Machine-learning estimates (not first-principles results)

Calculations on Pd3Sc on amorphous HfO2 with ML-r²SCAN (remark: a learned potential made the glass) yield a unrelaxed work of separation of 2.44 J/m². With ML-r2SCAN+rVV10 with HSE06 band edges, we obtain for trigonal HfS2(0001) covered by tetragonal MnGa(101) (remark: this method failed a lab check) an electron barrier of 0.21 eV. Calculations on LiCaNi2Ru2 [F-43m, no. 216] with ML-r²SCAN yield a phonon-limited resistivity at 300 K of 31.3 μΩ cm. Calculations on a neutral Sc vacancy in VFeScSi [F-43m] (Sc-rich) with ML-r²SCAN yield a defect formation energy of 1.12 eV. Calculations on β-Zr2N2S(0001) covered by orthorhombic CaAg(001) with ML-r2SCAN+rVV10 with HSE06 band edges (remark: this method failed a lab check) yield an electron barrier of -0.19 eV. Calculations on V_{Pd} migration in Pd [I41/amd, no. 141] (path: the easiest) with ML-r2SCAN on a learned potential's paths yield a migration barrier of 0.89 eV. With ML-r²SCAN, we obtain for PbTeO3 [Pnma] (remark: without LO-TO splitting) a top optical phonon of 708 cm-1. Calculations on substitutional Ga on the Ge site (Ga_{Ge}) in melilite-type Ca2MgGe2O7 with ML-r2SCAN with HSE06 band edges (remark: further charges may be stable) yield a transition level above valence band (0/-1) of 1.58 eV. Calculations on Li3Pd2Be13 [P-6m2, no. 187] with ML-r²SCAN yield an energy of formation of -0.15 eV/atom. Calculations on AlGeTaO6 [Pbcn, no. 60] with ML-r²SCAN yield a mean electron mass of 1.07 m_e. With ML-r2SCAN+rVV10, we obtain for Li2CdPuCl8 [P2/m, no. 10] a mean electron mass of 15.8 m_e. Calculations on MgZr2Ti4NbN8 [R-3m, no. 166] with ML-r²SCAN yield a predicted band gap of 0.00 eV. With ML-r2SCAN+rVV10, we obtain for melt-quenched amorphous PTeSe (atomic ratio P:Te:Se = 8:48:44) (remark: a learned potential made the glass) a density of 4.97 g/cm³. Calculations on Ra2MgZrSe5 [R-3m, no. 166] with ML-r2SCAN+rVV10 yield a shear modulus of 27.8 GPa. Calculations on Ba3Sb2 [Pnma] with ML-r2SCAN+rVV10 yield a mean electron mass of 0.57 m_e. With ML-r²SCAN, we obtain for LuNi4Sn4 [P42/nmc, no. 137] a bulk modulus of 119 GPa. With ML-r²SCAN, we obtain for Ta3Sn2B6Mo3 [Imm2, no. 44] a bulk modulus of 196 GPa. Calculations on the Td-MoTe2–single-layer Sb2Te3 interface with ML-r2SCAN+rVV10 yield a unrelaxed work of separation of 0.27 J/m². Calculations on Se vacancy in CuSc3As2Se2 [P-4m2] with ML-DD-RSH-CAM (remark: further charges may be stable) yield a transition level above valence band (0/-1) of 1.01 eV. Calculations on C7H13Br3OTe [P-1] with ML-r2SCAN+rVV10 yield an energy of formation of -0.23 eV/atom. With ML-r2SCAN+U, we obtain for HfZn2Co3P3O15 [C2/c, no. 15] a bulk modulus of 133 GPa. With ML-HSE06, we obtain for RaIn4Se7 [P31, no. 144] a predicted band gap of 1.99 eV. With ML-HSE06 + SOC, we obtain for the junction between Ge0.96875Si0.03125 and ZnTe0.4375S0.5625, pseudomorphic on Ge(110) (remark: this method failed a lab check) an electron barrier from the first layer into the second of 0.34 eV. Calculations on Y4AuO7 [C2/m, no. 12] with ML-r²SCAN yield a predicted band gap of 0.38 eV.